Estimates for ideal, clean interfaces

Q: What does surrogate r²SCAN+rVV10 give for SnF3(100) (Fm-3m) grown on calcium sulfide (100) (Fm-3m)?
A: The ideal work of separation is 0.55 J/m2.

Task: estimate the surrogate r²SCAN+rVV10 result for thorium mononitride (111) (Fm-3m) grown on trinickel silicide (111) (Pm-3m).
Answer: ideal work of separation 3.98 J/m2

Q: What does surrogate r²SCAN+rVV10 give for TiW(100) (Fd-3m) [bcc (100)] grown on ruthenium dioxide (101) (P4_2/mnm)?
A: The ideal work of separation is 5.12 J/m2.

Task: estimate the surrogate r²SCAN+rVV10 result for palladium diarsenide (110) (Pa-3) grown on arsenic trisulfide (010) (P2_1/c) (remark: this method failed a lab check: work of separation).
Answer: ideal work of separation 0.49 J/m2

Q: What does surrogate r²SCAN+rVV10 give for hafnium carbide (110) with an yttrium(0001) overlayer (remark: this method has passed no lab check, and failed one on pairs that react)?
A: The ideal work of separation is 4.22 J/m2.

Task: estimate the surrogate r²SCAN+rVV10 result for Nb3B2(100) (P4/mbm) grown on InGaSb2(001) (P-4m2) [zincblende (100)] (remark: this method failed a lab check: work of separation).
Answer: ideal work of separation 2.7 J/m2

Q: What does surrogate r²SCAN+rVV10 give for sodium yttrium sulfide (10-14) (R-3m) grown on scandium fluoride (100) (Pm-3m)?
A: The ideal work of separation is 0.87 J/m2.

Q: What does surrogate r²SCAN+rVV10 give for zirconium(10-11) (P6_3/mmc) grown on molybdenum disilicide (101) (I4/mmm)?
A: The ideal work of separation is 4.3 J/m2.

Task: estimate the surrogate r²SCAN+rVV10 result for P213 FeSi(100) on Fm-3m NaI(110).
Answer: ideal work of separation 0.72 J/m2

Q: What does surrogate r²SCAN+rVV10 give for AlInAs2(001) (P-4m2) [zincblende (100)] grown on zinc telluride (100) (F-43m)?
A: The ideal work of separation is 1.01 J/m2.

Q: What does surrogate r²SCAN+rVV10 give for yttrium monosilicide (111) with a titanium(0001) overlayer (remark: this method has passed no lab check, and failed one on pairs that react)?
A: The ideal work of separation is 2.86 J/m2.

Task: estimate the surrogate r²SCAN+rVV10 result for palladium(111) (Fm-3m) grown on cadmium sulfide (110) (F-43m) (remark: this method failed a lab check: work of separation).
Answer: ideal work of separation 1.64 J/m2